Estimated by a model fitted to DFT

| crystal | theory | remark | work of separation [J/m²] |
|---|---|---|---|
| film of P6_3/mmc Ru(0001) on P-3c1 Mg4Nb2O9(0001) | estimated r2SCAN+rVV10 | this method failed a lab check: work of separation | 0.8 |
| film of I4/mmm NbPd3(001) on Pm-3m TiIr3(110) | estimated r2SCAN+rVV10 | - | 5.9 |
| film of I-4 Ti3Ge(101) on P6_3/mmc WSe2(0001) | estimated r2SCAN+rVV10 | this method failed a lab check: work of separation | 1 |
| Li(110) on ReB2(10−10) (rhenium diboride structure) | estimated r2SCAN+rVV10 | this method has passed no lab check, and failed one on pairs that react | 3 |
| film of Pm-3m ScPt3(111) on Fddd TiGe2(010) | estimated r2SCAN+rVV10 | - | 3.3 |
| P-3m1 TiTe2(0001) on C2/c ZrMo2O8(20-1) | estimated r2SCAN+rVV10 | this method failed a lab check: work of separation | 0.2 |
| Pm-3m LaB6(111) on P63/mmc Be(0001) | estimated r2SCAN+rVV10 | - | 2.3 |
| film of Pnma PtSi(011) on Pm-3m ThRh3(100) | estimated r2SCAN+rVV10 | - | 4.6 |
| film of Fm-3m Ag(111) on F-43m AlAs(110) | estimated r2SCAN+rVV10 | this method failed a lab check: work of separation | 1.2 |
| film of Im-3m Mo(111) on F-43m CdTe(111)A | estimated r2SCAN+rVV10 | this method failed a lab check: work of separation | 2.1 |
| Pnma SrNbO3(100) on P63/m Nb3Se4(10-10) | estimated r2SCAN+rVV10 | - | 1.3 |
| film of Pnma SrCaSn(001) on R-3c Fe2O3(0001) | estimated r2SCAN+rVV10 | - | 2.8 |
| film of Fd-3m HfMo2(100) on I4/mmm TiAl3(001) | estimated r2SCAN+rVV10 | - | 4.3 |
| film of Fm-3m ErAs(100) on I4/mmm WSi2(001) | estimated r2SCAN+rVV10 | - | 1.7 |
| film of Fm-3m Ag(100) on I-42d AgAlTe2(110) | estimated r2SCAN+rVV10 | this method failed a lab check: work of separation | 0.9 |
| film of Pa-3 PdAs2(110) on P6_3/mmc Hf2S(0001) | estimated r2SCAN+rVV10 | - | 3.6 |
| film of R-3m PtCoO2(01-12) on P6_3/mmc WSe2(0001) | estimated r2SCAN+rVV10 | this method failed a lab check: work of separation | 0.5 |
| Pm-3m NiAl(110) on Cmcm FeAl6(001) | estimated r2SCAN+rVV10 | - | 2.9 |
| Pm-3m TbMg(100) on Fm-3m CaO(100) | estimated r2SCAN+rVV10 | this method failed a lab check: work of separation | 1.1 |
| film of Pm-3m LaCd(110) on Pm-3m MgAu(110) | estimated r2SCAN+rVV10 | - | 1.8 |
| P6222 NbGe2(10-10) on I-42d ZnSnAs2(110) | estimated r2SCAN+rVV10 | this method failed a lab check: work of separation | 1.6 |
| film of P4mm BaTiO3(210) on P6_3/mmc SrIn2P2(10-10) | estimated r2SCAN+rVV10 | - | 0.7 |
| Fm-3m TbTe(100) on P6/mmm VB2(10-12) | estimated r2SCAN+rVV10 | - | 2.2 |
| film of Fd-3m HfMo2(100) on Fm-3m Ca(100) | estimated r2SCAN+rVV10 | - | 2.6 |